Surrogate-model predictions for possibly hypothetical materials (not calculations):

We ran ML-DFT (r2SCAN) on Au3Ca4Ni in Pmm2 and found that its single-crystal elastic constant C11 is 73 GPa.
When Ge4La3Zn2 in C2/m is calculated with ML-DFT (r2SCAN), the single-crystal elastic constant C11 is 144 GPa.
We ran ML-DFT (r2SCAN) on BaGa2Si2Y in R3 and found that its single-crystal elastic constant C11 is 143 GPa.
We ran ML-DFT (r2SCAN) on Ge9Ni3Pb3Pd in P4/nmm and found that its single-crystal elastic constant C11 is 127 GPa.
We ran ML-DFT (r2SCAN) on ordered AgHg1.5Mg1.5 in Pmmm and found that its single-crystal elastic constant C11 is 83 GPa.
When Ag3Ca2Ge4Zn in P-4m2 is calculated with ML-DFT (r2SCAN), the single-crystal elastic constant C11 is 95 GPa.
We ran ML-DFT (r2SCAN) on N3ScTa2 in R-3m and found that its single-crystal elastic constant C11 is 584 GPa.
When Bi3Cu3Si2 in P63/mmc is calculated with ML-DFT (r2SCAN), the single-crystal elastic constant C11 is 115 GPa.
We ran ML-DFT (r2SCAN) on NiPt3W2 in Pma2 and found that its single-crystal elastic constant C11 is 532 GPa.
When Ta2Cu2AgMoPt10 in Pca21 is calculated with ML-DFT (r2SCAN), the single-crystal elastic constant C11 is 383 GPa.
When GeSc2Se in Fm-3m is calculated with ML-r2SCAN+rVV10, the single-crystal elastic constant C11 is 164 GPa.
We ran ML-r2SCAN+rVV10 and r2SCAN on BiCa2CsS in Cmc21 and found that its single-crystal elastic constant C11 is 55 GPa.